# Learned estimates of DFT results for possibly hypothetical materials (not first-principles results)

CaLaPd2P2 (P-3m1, no. 164) | ML-r2SCAN meta-GGA (remark: probably metallic, and in good metals electrons carry most of the heat) | κph,min 0.768 W/(m·K)
Fe10SiNi2B3Ir (P-4m2, no. 115) | ML-r2SCAN meta-GGA (remark: probably metallic, and in good metals electrons carry most of the heat) | κph,min 1.47 W/(m·K)
Cr4GeC2Ga (P-6m2, no. 187) | ML-r2SCAN meta-GGA (remark: probably metallic, and in good metals electrons carry most of the heat) | κph,min 1.48 W/(m·K)
Y6CrGe (P2_1/m, no. 11) | ML-r2SCAN meta-GGA (remark: probably metallic, and in good metals electrons carry most of the heat) | κph,min 0.525 W/(m·K)
Be4Ta2O9 (P-3c1, no. 165) | ML-r2SCAN meta-GGA | κph,min 1.99 W/(m·K)
HfPtIr6 (P-6m2, no. 187) | ML-r2SCAN meta-GGA (remark: probably metallic, and in good metals electrons carry most of the heat) | κph,min 0.91 W/(m·K)
ZnAlTe2 (Ibam, no. 72) | ML-r2SCAN+rVV10 | κph,min 0.396 W/(m·K)
Lu3Au2Zn3 (P-62m, no. 189) | ML-r2SCAN meta-GGA (remark: probably metallic, and in good metals electrons carry most of the heat) | κph,min 0.488 W/(m·K)